| Crystal | Symmetry | System | Theory | Remark | Result |
|---|---|---|---|---|---|
| B8Ba4MnO24Ti3 | R-3c, no. 167 | - | ML-DFT-HSE06 | - | estimated band gap 3.44 eV |
| Al2RuW | Fm-3m, no. 225 | (331) slab | ML-DFT-r2SCAN | - | work function φ 4.61 eV |
| C17H19ClO | P-1, no. 2 | - | ML-evGW0 | - | estimated band gap 5.95 eV |
| Bi2CdO4 | C2/m | (100) surface | ML-r²SCAN+rVV10 | - | surface formation energy 0.33 J/m2 |
| AlCs2F6Na | Fm-3m, no. 225 | - | ML-DFT-r2SCAN | - | m_e* 0.46 m₀ |
| amorphous Ti78B9Si13 | - | - | ML-DFT-r2SCAN | a learned potential made the glass | ρ 4.45 g/cc |
| BaMgSi | Pnma | Ba and Mg on each other's sites, charge: 0 | ML-DFT-r2SCAN | - | formation energy of a close antisite pair 1.92 eV |
| CdCu3S5Sb | P21, no. 4 | - | ML-r²SCAN+rVV10 | - | B_0 73 GPa |
| AlSb/In0.75Al0.0625Ga0.1875As0.375Sb0.625, (001) orientation, at the in-plane lattice constant of AlSb | - | - | ML-HSE06+SOC | this method failed a lab check | conduction band offset (In0.75Al0.0625Ga0.1875As0.375Sb0.625 relative to AlSb) -1.03 eV |
| CuLiRbSbSnTe5 | P2221, no. 17 | (100) slab | ML-DFT-r2SCAN | - | ionization potential (IP) 4.69 eV |
| MnPd3Si2 | C2/m, no. 12 | (001) slab | ML-DFT-r2SCAN | - | surface formation energy 1.36 J/m2 |
| CdF2 | Fm-3m, no. 225 | migration of the Cd interstitial, ion charge: 2, path: the easiest | ML-r²SCAN on a learned potential's paths | - | migration barrier 0.82 eV |